Surrogate-model predictions

Within surrogate HSE06, a Cu_i interstitial beside Si at a Zr site in m-ZrO2 is found to have a binding energy for E_F pinned at the host's own trapped hole's level of 0.53 eV.